According to ML-optB86b-vdW, SrCuSn6Te8 (space group I41/acd) has a formation energy of -0.37 eV per atom.

According to ML-r²SCAN, Ge3Hg2Se (space group Cmcm) has a formation energy of 0.04 eV per atom.

According to ML-PBEsol, Sr2PbN (space group P63/mmc) has a formation energy of -0.62 eV per atom.

According to ML-r²SCAN, In₅LaSr₄ (space group P4/mmm) has a formation energy of -0.55 eV per atom.